This document contains no calculations or measurements, only machine-learned estimates of what each named method would give. Some random noise has been added.

The work of separation after relaxation that ML-r2SCAN meta-GGA assigns to copper (111) on rhodium silicide (001) (FeSi structure) with 8.0 atoms of aluminum per square nanometre trapped beneath the film (remark: not checked against measurements) is 2.3 J m-2.
Note on the CuZn (110)/tungsten disilicide (001) (molybdenum disilicide structure) junction incorporating 8.1 atoms of oxygen per square nanometre (remark: this method has passed no lab check, and failed one on pairs that react): relaxed separation work with ML-r2SCAN+rVV10 is 1.8 J m-2.
In the ML-r2SCAN+rVV10 description of copper (111) on zinc metatitanate (0001) (ilmenite structure) with 4.5 atoms/nm² of zirconium trapped beneath the film (remark: this method failed a lab check: a work of adhesion's change between two substrates), the relaxed work of separation (impurity left on the energetically preferred surface) is 3.1 J m-2.
The ML-r2SCAN meta-GGA functional places the relaxed work of separation (impurity left on the energetically preferred surface) for the silver (111)/titanium disilicide (111) (C49 structure) boundary decorated with hydrogen at a coverage of 0.86 ML (remark: not checked against measurements) at 0.7 J m-2.
The ML-r2SCAN+rVV10 data give the work of separation for the tin (100)/cobalt disilicide (111) (fluorite structure) stack with fluorine impurities at 2.5e14 cm⁻² between the layers (remark: this method has passed no lab check, and failed one on pairs that react) as about 1.3 J m-2.
In ML-r2SCAN+rVV10, the relaxed interfacial work of separation associated with a film of gold (001) on indium oxide (110) (bixbyite structure) with 1 ML of hydrogen at the interface (remark: this method failed a lab check: a work of adhesion's change between two substrates) is 0.36 J m-2.
Modelling the gold (111)/niobium carbide (110) (rock salt structure) stack with fluorine at a dose of 4.0e14 cm^-2 between the layers (remark: not checked against measurements) with ML-r2SCAN meta-GGA, one finds that the relaxed work of separation (cost per unit area of detaching the film, with the impurity on the more favourable face) is about 1.0 J m-2.
The relaxed separation work (lower of the values for leaving the impurity on the film or on the substrate) for an interface holding hydrogen impurities at 1.0e15 cm⁻² between chromium (110) and Zr-terminated strontium zirconate (101) (orthorhombic perovskite structure) (remark: this method failed a lab check: a work of adhesion's change between two substrates), according to ML-r2SCAN+rVV10, is 1.2 J m-2.
Based on ML-r2SCAN meta-GGA, the impurity-modified work of separation for the chromium (110)/tungsten monoboride (112) (α-MoB structure) boundary decorated with nitrogen impurities at 5.2e14 cm⁻² (remark: not checked against measurements) is estimated at about 3.0 J m-2.
System: B-terminated niobium diboride (0001) (aluminium diboride structure) coated with lead (001), with magnesium at 6.0 atoms per nm² at the boundary (remark: this method has passed no lab check, and failed one on pairs that react); functional: ML-r2SCAN+rVV10; impurity-modified work of separation: 1.7 J m-2.
Based on ML-r2SCAN meta-GGA, the relaxed separation work for rhodium (111)/titanium dioxide (101) (rutile structure) with sulfur at an areal density of 10.0 nm^-2 between film and substrate (remark: not checked against measurements) is estimated at about 0.1 J m-2.
In this work, the relaxed work of separation for a layer of AgMg (110) on a substrate of Mg-terminated magnesium diboride (0001) (aluminium diboride structure) with 6.7e14 sulfur atoms per square centimetre sandwiched between them (remark: this method has passed no lab check, and failed one on pairs that react) at the ML-r2SCAN+rVV10 level is 1.6 J m-2.
Q: What is the ML-r2SCAN+rVV10 relaxed separation work (lower of the values for leaving the impurity on the film or on the substrate) for B-terminated titanium diboride (0001) (aluminium diboride structure) coated with osmium (0001), with chlorine impurities at 9.0e14 cm⁻² at the boundary (remark: this method has passed no lab check, and failed one on pairs that react)? A: 0.4 J m-2.
Within ML-r2SCAN+rVV10, the impurity-modified work of separation for an overlayer of ruthenium (0001) on B-terminated niobium diboride (0001) (aluminium diboride structure) with a sheet density of 1.0e15 manganese atoms per cm² at the buried interface (remark: this method has passed no lab check, and failed one on pairs that react) comes to 5.4 J m-2.
When iridium (111) in contact with niobium pentoxide (110) (B-type pentoxide structure) across an interface containing oxygen at a dose of 4.1e14 cm^-2 (remark: this method failed a lab check: a work of adhesion's change between two substrates) is treated with ML-r2SCAN+rVV10, the relaxed separation energy per unit area is about 0.7 J m-2.
For a system consisting of lithium (110) bonded to zirconium nitride (001) (rock salt structure) with sulfur at a dose of 1.3e15 cm^-2 in between (remark: this method has passed no lab check, and failed one on pairs that react), the ML-r2SCAN+rVV10 impurity-modified work of separation is 0.7 J m-2.
Note on yttrium fluoride (010) (β-YF3 structure) coated with nickel monoaluminide (110), with chromium at 9.6 atoms per nm² at the boundary (remark: not checked against measurements): work of separation with ML-r2SCAN meta-GGA is 0.6 J m-2.
Checked the ML-r2SCAN meta-GGA work of separation after relaxation for tin (100) on B-terminated scandium diboride (0001) (aluminium diboride structure) with 5.4 atoms of fluorine per square nanometre where the two meet (remark: not checked against measurements) and got about 0.90 J m-2.
